- (001) CeBi2O4Te surface (P4/mmm, #123): ML-r2SCAN+rVV10 ionization potential 5.46 eV
- ThP2 (P4/nmm), (101) surface: ML-r2SCAN meta-GGA surface energy 0.94 J/m2
- Ac2GeI2 (R-3m, #166): ML-r2SCAN+rVV10 hole mass 1.58 m_e
- Bi2Ca4O9 (R32, #155): ML-r2SCAN meta-GGA electronic permittivity 3.92
- Ag2MnAl2O6 (P1, #1): ML-r2SCAN+U (remark: without LO-TO splitting) highest zone-center phonon 734 cm-1
- (111) Ba5Sb2O10 surface (Cmc2_1, #36): ML-r2SCAN+rVV10 ionization potential 3.57 eV
- Cu6Se84Si10 glass: ML-r2SCAN meta-GGA (remark: a learned potential made the glass) density 4.09 g/cm³
- Ba4GeTe5 (I4, #79): ML-r2SCAN and r2SCAN+rVV10 electronic permittivity 6.57
- InAlP (In content 68.75%)/ZnCdS (Zn content 68.75%) interface grown on Si0.75Ge0.25(001): ML-HSE06 + SOC (remark: this method failed a lab check) hole barrier from the first layer into the second 1.02 eV
- CdCs4P2 (R-3m, #166): ML-r2SCAN meta-GGA mean lattice thermal conductivity with one isotope of each element at 300 K by the Boltzmann equation in r2SCAN 0.63 W/(m K)
- CeRhC2 (P43), (110) surface: ML-RPBE adsorption energy of O by RPBE -1.40 eV
- Im-3m Cs(100) on P41212 SiO2(001): ML-r2SCAN+rVV10 with HSE06 band edges (remark: this method failed a lab check) electron barrier 1.69 eV
- Sn2Y2La2O (I4/mmm, #139): ML-HSE06 hybrid DFT estimated band gap 0.00 eV
- (110) NbZrTe4 surface (P2/m, #10): ML-r2SCAN meta-GGA surface energy 0.17 J/m2
- amorphous Ge20S60Te20: an ML model of a learned potential density 3.21 g/cm³
- Sr2Cs2Te3 (R-3m, #166): ML-G0W0 with spin-orbit coupling estimated band gap 3.36 eV
- C4H5O3F3 (C2, #5): ML-r2SCAN+rVV10 hole mass 9.0 m_e
- R-3m Bi (0001) contact on Fm-3m Cs2ZrCl6 (111): ML-r2SCAN+rVV10 with HSE06 band edges (remark: this method failed a lab check) electron barrier 1.08 eV
- MnHg7Cu16Ge8S32 (Cm, #8): ML-r2SCAN meta-GGA bulk modulus 74 GPa
- ordered W1.5Mo0.5S7 (R32, #155): ML-r2SCAN+rVV10 (remark: without LO-TO splitting) highest zone-center phonon 522 cm-1
- Sn7Ti3O20 (Cmmm, #65), F dopant on an O site: ML-r2SCAN with HSE06 band edges (remark: further charges may be stable) transition level above valence band (+1/0) 3.14 eV
- (10-10) Zn4NbY surface (P6_3mc, #186): ML-r2SCAN meta-GGA surface energy 1.59 J/m2
- CH2BrHgN5 (P21/c): ML-r2SCAN+rVV10 electron effective mass 0.92 m_e
- Cr2Te2Se (P63/mmc): ML-HSE06 hybrid DFT estimated band gap 0.00 eV
- P6/mmm NbAu2(11-20) on I4/mmm Bi2O2Te(101): ML-r2SCAN+rVV10 with HSE06 band edges (remark: this method failed a lab check) electron barrier -0.50 eV
- Pm6Ga2Si3Ge6Rh (Pmmm), (100) surface: ML-r2SCAN meta-GGA surface energy 0.98 J/m2
- Ni (Fm-3m), dilute La solute: ML-r2SCAN meta-GGA heat of solution from its element 2.21 eV
- B0.7Ta0.3O1.8 on ML MoS2: ML-r2SCAN with hybrid band edges (remark: a learned potential made the glass; this method failed a lab check) electron barrier 1.67 eV
- ordered Sr0.25Ca0.75Se (P4/mmm, #123), Sr vacancy: ML-r2SCAN+rVV10 with HSE06 band edges (remark: further charges may be stable) transition level above valence band (0/-1) 0.53 eV
- 4H-SiC (0001) covered by RuO2: ML-r2SCAN with HSE06 band edges (remark: this method failed a lab check) electron barrier 1.82 eV
- clinopyroxene CrLiGe2O6 (P2_1/c, #14): ML-r2SCAN+U and HSE06 static dielectric constant 9.7
- (10-13) Zr6Sb surface (P-3m1, #164): ML-r2SCAN meta-GGA surface energy 1.54 J/m2